Rough figures, taken from calculations and perturbed at random.

For reference, the approximate r2SCAN+rVV10 with HSE06 band edges conduction offset (film less substrate) for a Na3P(10-10) (P63/mmc)/BP(110) (F-43m) stack is 0.0 eV.
When H as an interstitial at the interface of Al0.25Ga0.75As on GaAs(001) (1.56×10¹⁴ per cm²) is treated with approximate DFT-HSE06, the segregation energy (from the interior of GaAs) is -0.1 eV.
The approximate dielectric-dependent hybrid+SOC electron barrier from the first layer into the second for the junction between β-Ga0.5Al1.5O3 and β-Ga1.5Al0.5O3 on β-Al0.5Ga1.5O3(−201) is -0.7 eV.
Entry for beryllium replacing germanium or silicon at the interface of Si0.5Ge0.5 grown on (001)-oriented germanium (1.55×10¹⁴ cm⁻²) (remark: the alloy is an ordered stand-in): approximate DFT-r2SCAN partition energy (inside Si0.5Ge0.5 less inside Ge) = about 0.64 eV.
The approximate DFT-r2SCAN data give the transition level above valence band (+2/0) for Al on Zn's site next to In on Zn's site in zinc-blende ZnSe (F-43m) as about 1.92 eV.
For the electron barrier from the lower sheet into the upper of Mo0.25W0.75Te2 on WSe2, approximate r2SCAN+rVV10 with HSE06 band edges yields 0.29 eV.
Approximate r2SCAN (Ansatz, unrelaxed) puts the shift of the electron barrier for the B-for-Si substitution at plane 3, site 1 (4-fold coordinated by Si) in a-Ti0.50Si0.50-on-Si contact sample 17 at about 0.47 eV.
If you need the binding energy (positive if they attract) (Fermi level at mid-gap) for the complex formed by a substitutional selenium dopant and a hydrogen interstitial in diamond cubic silicon, approximate DFT-HSE06 gives about 2.0 eV.
Here the electron barrier from the first layer into the second for the junction between GaSb0.5As0.5 and Al0.4375In0.5625As on GaAs0.5Sb0.5(001) is given by approximate HSE06+SOC as about 0.0 eV.
